Compound, Symmetry, Theory, Polaron binding energy for electrons [meV]
Sr3In2P4, C2/c, ML-DFT (r2SCAN), 32
Sr₃Sb₂Te₂As₄, R3̄m, ML-r2SCAN+rVV10 and r2SCAN, 11
ZnLi₂Na₂TeO₆, C2, ML-DFT (r2SCAN), 153
TiAg₄S₄, I4̄2m, ML-r2SCAN+rVV10 and r2SCAN, 21
Mg₅Ca₃F₁₆, Cmcm, ML-DFT (r2SCAN), 247
CdAg₂GeS₄, I4̄2m, ML-DFT (r2SCAN), 13
Bi₂Zn₃K₂Se₁₀, Cm, ML-r2SCAN+rVV10 and r2SCAN, 28
Sn₅Cu₆O₁₆, P1̄, ML-DFT (r2SCAN), 154
InRhO3, Pnma, ML-DFT (r2SCAN), 40
ordered MgSe₀.₇₅S₀.₂₅, R3m, ML-r2SCAN+rVV10 and r2SCAN, 34
Ba3Na3Sc2BTe9, P21/c, ML-r2SCAN+rVV10 and r2SCAN, 41
AlDyO₃, Pnma, ML-DFT (r2SCAN), 273